Output of a DFT surrogate for known or invented materials.

CuSe2O7 in C2/c, #15 / ML-r²SCAN+U / phonon free energy at 1000 K: -223 meV/atom
Sr4Ca3Cd9Br32 in Amm2 / ML-r²SCAN+rVV10 / phonon free energy at 1000 K: -532 meV/atom
CSeO4 in Cmcm, #63 / ML-r²SCAN+U / phonon free energy at 1000 K: -167 meV/atom
K2HgF5 in C2/c, #15 / ML-DFT-r2SCAN / phonon free energy at 1000 K: -406 meV/atom
RuGe4As4 in R3, #146 / ML-DFT-r2SCAN / phonon free energy at 1000 K: -359 meV/atom
Sn5SeS4 in Ama2, #40 / ML-DFT-r2SCAN / phonon free energy at 1000 K: -472 meV/atom
Sr3(BH4)3(BO3) in Cmc21, #36 / ML-DFT-r2SCAN / phonon free energy at 1000 K: -16 meV/atom
Mg7Fe2O9 in Fm-3m, #225 / ML-r²SCAN+U / phonon free energy at 1000 K: -175 meV/atom
Sb2CuSe4 in P4/ncc / ML-DFT-r2SCAN / phonon free energy at 1000 K: -494 meV/atom
Pr2Zr2O7 in Fd-3m / ML-DFT-r2SCAN / phonon free energy at 1000 K: -255 meV/atom
Sc4N2SeS2 in C2/m, #12 / ML-DFT-r2SCAN / phonon free energy at 1000 K: -263 meV/atom
BiAlRhO6 in P-31c, #163 / ML-DFT-r2SCAN / phonon free energy at 1000 K: -187 meV/atom
Ho2Zr2O5Se2 in I4/mmm, #139 / ML-DFT-r2SCAN / phonon free energy at 1000 K: -290 meV/atom
SrSi2Sn2 in I4/mmm, #139 / ML-DFT-r2SCAN / phonon free energy at 1000 K: -445 meV/atom
Ca3MoO6 in P21/c, #14 / ML-DFT-r2SCAN / phonon free energy at 1000 K: -230 meV/atom
C6H6Li2O6 in C2/m / ML-DFT-r2SCAN / phonon free energy at 1000 K: 1 meV/atom
BaHo2O4 in Pnma, #62 / ML-DFT-r2SCAN / phonon free energy at 1000 K: -292 meV/atom
BaCa2S3 in P-3m1, #164 / ML-r²SCAN+rVV10 / phonon free energy at 1000 K: -375 meV/atom
Cu2Al2SSe3 in P4mm, #99 / ML-DFT-r2SCAN / phonon free energy at 1000 K: -376 meV/atom
YAlVO6 in P-31c, #163 / ML-DFT-r2SCAN / phonon free energy at 1000 K: -203 meV/atom
AlIr2B2 in I4/mmm, #139 / ML-DFT-r2SCAN / phonon free energy at 1000 K: -249 meV/atom
Cs2Li3Cl5 in C2/m / ML-r²SCAN+rVV10 / phonon free energy at 1000 K: -435 meV/atom
silver ditungstate (Ag2W2O7) in P-1, #2 / ML-r²SCAN+rVV10 / phonon free energy at 1000 K: -276 meV/atom
Sr3Si2NiMo2O14 in I-4m2 / ML-DFT-r2SCAN / phonon free energy at 1000 K: -217 meV/atom
WMoSn in I4/mmm / ML-DFT-r2SCAN / phonon free energy at 1000 K: -399 meV/atom
Bi2CaS4 in P4212 / ML-r²SCAN+rVV10 / phonon free energy at 1000 K: -424 meV/atom
RbHSeS4 in P212121, #19 / ML-DFT-r2SCAN / phonon free energy at 1000 K: -357 meV/atom
Ba14Ta15InF10 in Immm / ML-DFT-r2SCAN / phonon free energy at 1000 K: -473 meV/atom
HoTmO3 in Pnma / ML-DFT-r2SCAN / phonon free energy at 1000 K: -277 meV/atom
PdTl in Pnma / ML-DFT-r2SCAN / phonon free energy at 1000 K: -566 meV/atom
Sr2FeScO5 in P21/c, #14 / ML-r²SCAN+U / phonon free energy at 1000 K: -258 meV/atom
Rb2TlGe3SbO9 in P21, #4 / ML-DFT-r2SCAN / phonon free energy at 1000 K: -298 meV/atom